{"formula": "PdCu on SiGe(001)", "xc": "ML-r2SCAN with HSE06 band edges", "remark": "this method failed a lab check", "electron barrier [eV]": 0.72}
{"formula": "K3Hf5Cu4Hg6Mo", "sg": "P4/mmm, #123", "xc": "ML-r²SCAN", "bulk modulus [GPa]": 39.8}
{"formula": "Zr2TiGeO8", "sg": "I-4, #82", "xc": "ML-r²SCAN", "formation energy [eV per atom]": -3.17}
{"formula": "B-terminated TiB2(0001) covered by Ca(111)", "xc": "ML-r2SCAN+rVV10", "remark": "this method failed a lab check", "work of separation [J/m²]": 3.76}
{"formula": "RbYTe2", "sg": "R-3m", "case": "(0001) surface", "xc": "ML-r2SCAN+rVV10", "ionization potential [eV]": 1.72}
{"formula": "amorphous Bi32Ge17As15Sb36 (at.%)", "xc": "ML-r2SCAN+rVV10", "remark": "a learned potential made the glass", "Young's modulus [GPa]": 33.8}
{"formula": "ScSnTe", "sg": "P4/nmm", "xc": "ML-r²SCAN", "shear modulus [GPa]": 35.2}
{"formula": "amorphous Si49Ta34Ti17 oxynitride with 39% N", "xc": "ML-HSE", "remark": "a learned potential made the glass", "predicted gap with tail states [eV]": 3.06}
{"formula": "Tl(10-11) on a SrCO3(101) substrate", "xc": "ML-r2SCAN+rVV10", "remark": "this method failed a lab check", "work of separation [J/m²]": 0.37}
{"formula": "SrV4O11", "sg": "Cmcm, #63", "xc": "ML-r²SCAN", "electronic permittivity by r2SCAN": 4.21}
{"formula": "LaAlO3–NaTaO3 heterointerface grown on LaAlO3(001)", "xc": "an ML model of a dielectric-dependent hybrid + spin-orbit coupling", "remark": "this method failed a lab check", "electron barrier from the first layer into the second [eV]": -1.41}
{"formula": "Sr0.5Pb0.5Zr0.25Ti0.75O3–PbTiO3 heterointerface grown on KTa0.25Nb0.75O3(001)", "xc": "an ML model of a dielectric-dependent hybrid + spin-orbit coupling", "remark": "this method failed a lab check", "hole barrier from the first layer into the second [eV]": -0.23}
{"formula": "TiC(100)–ML PtSe2 interface", "xc": "ML-r2SCAN+rVV10 with HSE06 band edges", "remark": "this method failed a lab check", "electron barrier [eV]": 0.65}
{"formula": "Ru(0001) on Nb2C(0001) (anti-CdI2 structure)", "xc": "ML-r2SCAN+rVV10", "remark": "this method failed a lab check", "work of separation [J/m²]": 5.88}
{"formula": "NaF(110) covered by Mg(0001)", "xc": "ML-r2SCAN+rVV10 with HSE06 band edges", "electron barrier [eV]": 1.79}
{"formula": "Zn2NBr(071) surface", "sg": "Pna21, #33", "xc": "ML-r²SCAN", "ionization potential [eV]": 5.75}
{"formula": "HgSnS3", "sg": "C2221, #20", "xc": "ML-r²SCAN", "hole mass [m_e]": 1.21}
{"formula": "Bi16O16(TeO3)7(SeO3)", "sg": "P1, #1", "case": "(100) slab", "xc": "ML-r²SCAN", "surface energy [J/m²]": 0.40}
{"formula": "film of PdAs2 on GaAs(001)", "xc": "ML-r²SCAN", "interface energy [J/m²]": 1.02}
{"formula": "amorphous (HfO2)0.753(Sc2O3)0.124(SiO2)0.124", "xc": "ML-r2SCAN with HSE06's shift", "remark": "a learned potential made the glass; this method failed a lab check", "predicted Tauc gap [eV]": 5.57}
{"formula": "Mg2BeZn2Te5(100) surface", "sg": "I-4m2, #119", "case": "from the bulk band edges", "xc": "ML-HSE", "ionization potential [eV]": 5.84}
{"formula": "β-Al0.5Ga1.5O3/β-Al1.25Ga0.75O3 on β-Al0.5In0.25Ga1.25O3(−201)", "xc": "an ML model of a dielectric-dependent hybrid + spin-orbit coupling", "remark": "this method failed a lab check", "hole barrier from the first layer into the second [eV]": 0.25}
{"formula": "amorphous Sb53Y30Al17 oxide", "xc": "ML-HSE", "remark": "a learned potential made the glass", "predicted gap with tail states [eV]": 4.09}
{"formula": "BiAsTeSeS", "sg": "R3m, #160", "xc": "ML-r²SCAN", "static dielectric constant": 144}
{"formula": "Dy2ScGe2(221) surface", "sg": "P4/mbm, #127", "xc": "an ML model of the study of adsorption in HSE06 (starting from r2SCAN's structures)", "adsorption energy of O by HSE06 [eV]": -3.55}
{"formula": "BIn3O6", "sg": "R32, #155", "xc": "ML-r2SCAN, quasi-harmonic to first order", "mean linear thermal expansion at 300 K by r2SCAN [10⁻⁶/K]": 6.1}
{"formula": "CuCrZrS4", "sg": "P2, #3", "case": "copper monovacancy", "xc": "ML-r2SCAN+rVV10 with HSE06 band edges", "remark": "further charges may be stable", "transition level above valence band (0/-1) [eV]": 0.02}
{"formula": "melt-quenched amorphous Sc0.42Sr0.34Ta0.24OxNy (N/(N+O) = 0.32)", "xc": "an ML model of a learned potential", "density [g/cm³]": 5.03}
{"formula": "LaAlO3(11−20) covered by Al(001)", "xc": "ML-r2SCAN+rVV10 with HSE06 band edges", "electron barrier [eV]": 1.05}
{"formula": "LaCuO3(01-12) on a NiS(11-20) substrate", "xc": "ML-r2SCAN+rVV10", "remark": "this method failed a lab check", "work of separation [J/m²]": 2.00}
{"formula": "amorphous Ga4As56S40 (at.%)", "xc": "ML-r2SCAN+D3", "remark": "a learned potential made the glass", "formation energy [eV/atom]": -0.05}
{"formula": "film of NbH2 on InGaAs2(001)", "xc": "ML-r²SCAN", "interface energy [J/m²]": 1.00}